1. hexagonal WC(10-11) on a Ca2BeN2(001) [I4/mmm] substrate: ML-r2SCAN+rVV10 (remark: this method failed a lab check) interfacial work of separation 2.10 J/m^2
2. P213 PdGa(110) on P4/nmm NdOBr(001): ML-r2SCAN+rVV10 (remark: this method failed a lab check) interfacial work of separation 0.33 J/m^2